ML-r²SCAN predicts that Ti$_4$In$_3$Si [R$\bar{3}$m] has a spectral reflectance R(λ) at 550 nm of 49.3 %. ML-r²SCAN predicts that HfNiFeIn [F$\bar{4}$3m] has a spectral reflectance R(λ) at 550 nm of 44.8 %.